# A fitted model's guesses for known or invented materials (not calculations)

ML-r2SCAN run on orthorhombic OPt5(1 3 1) surface (Cmmm, #65) finished: E_ads(N) from r2SCAN = 0.10 eV
an ML model of the study of adsorption in HSE06 (starting from r²SCAN's structures) run on monoclinic vanadium silver germanide VAg4Ge(1 0 0) surface (C2/m, #12) finished: ΔE_ads(H2O) at the HSE06 level = -0.24 eV
an ML model of the study of adsorption in HSE06+D4 (starting from r²SCAN's structures) run on orthorhombic nickel rhodium boride Ni2RhB2(1 1 1) surface (Cmmm, #65) finished: adsorption energy of oxygen from HSE06 with the D4 dispersion correction = -0.70 eV
ML-BEEF-vdW, on RPBE's structures run on orthorhombic aluminum silicide AlSi(0 0 1) surface (Pnma, #62) finished: H adsorption energy (BEEF-vdW) = -0.16 eV